Estimates for ideal, clean interfaces

1. zirconium disilicide (010) (Cmcm) with an aluminum(110) (Fm-3m) overlayer: ML-estimated r2SCAN+rVV10 work of separation 2.31 J/m²
2. red lead (100) (Pbam) with a distrontium silicide (100) (Pnma) overlayer: ML-estimated r2SCAN+rVV10 work of separation 1.73 J/m²
3. nickel(111)–molybdenum disilicide-structured molybdenum disilicide (001) interface: ML-estimated r2SCAN+rVV10 (remark: this method has passed no lab check, and failed one on pairs that react) work of separation 4.58 J/m²
4. dihafnium silicide (001) (I4/mcm) with a zirconium nitride (100) (Fm-3m) overlayer: ML-estimated r2SCAN+rVV10 work of separation 3.35 J/m²
5. Pm-3m Ti3AlN(100) on I4/mmm In(110): ML-estimated r2SCAN+rVV10 work of separation 1.91 J/m²
6. platinum(110) (Fm-3m) with a zirconium monosilicide (111) (Cmcm) overlayer: ML-estimated r2SCAN+rVV10 work of separation 4.52 J/m²
7. Cmcm TiSi2(001) on P4/mmm TiAl(001): ML-estimated r2SCAN+rVV10 work of separation 4.61 J/m²
8. lanthanum oxysulfide (0001) (P-3m1) with a PdCu3(110) (Pm-3m) overlayer: ML-estimated r2SCAN+rVV10 (remark: this method failed a lab check: work of separation) work of separation 1.37 J/m²
9. Gd2BiO2(001) (I4/mmm) with a LaRh(111) (Cmcm) overlayer: ML-estimated r2SCAN+rVV10 work of separation 2.12 J/m²
10. Nb3Se4(10-10) (P63/m) with a Cu2SnTe3(010) (Imm2) overlayer: ML-estimated r2SCAN+rVV10 work of separation 0.95 J/m²
11. zirconium disulfide (0001) (P-3m1) with a holmium monotelluride (100) (Fm-3m) overlayer: ML-estimated r2SCAN+rVV10 (remark: this method failed a lab check: work of separation) work of separation 0.83 J/m²
12. Pt3Sn(111)–Co2Si-structured dinickel silicide (101) interface: ML-estimated r2SCAN+rVV10 (remark: this method has passed no lab check, and failed one on pairs that react) work of separation 3.36 J/m²
13. P63/mmc Pt2B(0001) on P63/mmc La(0001): ML-estimated r2SCAN+rVV10 work of separation 3.61 J/m²
14. scandium fluoride (110) (Pm-3m) with a magnesium(0001) (P63/mmc) overlayer: ML-estimated r2SCAN+rVV10 (remark: this method failed a lab check: work of separation) work of separation 0.46 J/m²
15. TmAu(110) (Pm-3m) with a SrNb4O6(001) (P4/mmm) overlayer: ML-estimated r2SCAN+rVV10 work of separation 1.79 J/m²
16. KInTe2(211) (I4/mcm) with a platinum(100) (Fm-3m) overlayer: ML-estimated r2SCAN+rVV10 (remark: this method failed a lab check: work of separation) work of separation 1.97 J/m²
17. PtSn2(111) (Fm-3m) with a LuMg(111) (Pm-3m) overlayer: ML-estimated r2SCAN+rVV10 work of separation 2.67 J/m²
18. Co2FeAl(110) (Fm-3m) with a trititanium aluminide (0001) (P63/mmc) overlayer: ML-estimated r2SCAN+rVV10 work of separation 4.59 J/m²
19. cobalt(II) fluoride (100) (P42/mnm) with a hafnium nitride (100) (Fm-3m) overlayer: ML-estimated r2SCAN+rVV10 (remark: this method failed a lab check: work of separation) work of separation 2.44 J/m²
20. terbium(10-11) (P63/mmc) with a nickel disilicide (111) (Fm-3m) overlayer: ML-estimated r2SCAN+rVV10 work of separation 3.58 J/m²
21. sodium chloride (100) (Fm-3m) with a Ba2Nb5O9(001) (P4/mmm) overlayer: ML-estimated r2SCAN+rVV10 (remark: this method failed a lab check: work of separation) work of separation 0.53 J/m²
22. gallium oxide (01-12) (R-3c) with an antimony(0001) (R-3m) overlayer: ML-estimated r2SCAN+rVV10 (remark: this method failed a lab check: work of separation) work of separation 0.51 J/m²
23. magnesium fluoride (100) (P42/mnm) with a Ti5Si4(001) (P41212) overlayer: ML-estimated r2SCAN+rVV10 (remark: this method failed a lab check: work of separation) work of separation 0.84 J/m²
24. P-3c1 Mg4Ta2O9(0001) on P63/mmc Li3As(10-10): ML-estimated r2SCAN+rVV10 work of separation 1.11 J/m²
25. osmium(0001)–carbon(110) (diamond type) interface: ML-estimated r2SCAN+rVV10 (remark: this method failed its lab check) work of separation 4.95 J/m²
26. I4/mmm NbPd3(101) on Im-3m Fe(111): ML-estimated r2SCAN+rVV10 work of separation 5.27 J/m²
27. zinc silicon nitride (010) (Pna21) with a potassium fluoride (100) (Fm-3m) overlayer: ML-estimated r2SCAN+rVV10 work of separation 0.79 J/m²
28. BaNbO3(111) (Pm-3m) with a Ti3Ge(101) (I-4) overlayer: ML-estimated r2SCAN+rVV10 work of separation 2.66 J/m²
29. Ca3PN(110) (Pm-3m) with a LaRh2(110) (Fd-3m) overlayer: ML-estimated r2SCAN+rVV10 (remark: this method failed a lab check: work of separation) work of separation 1.93 J/m²
30. Fm-3m PtIn2(110) on P212121 BeO2H2(001): ML-estimated r2SCAN+rVV10 (remark: this method failed a lab check: work of separation) work of separation 0.43 J/m²
31. CuZn(110) on PbWO4(001) (scheelite structure): ML-estimated r2SCAN+rVV10 (remark: this method failed a lab check: a work of adhesion's change between two substrates) work of separation 0.53 J/m²
32. strontium hydride (100) (Pnma) with a strontium molybdate (112) (I41/a) overlayer: ML-estimated r2SCAN+rVV10 work of separation 0.99 J/m²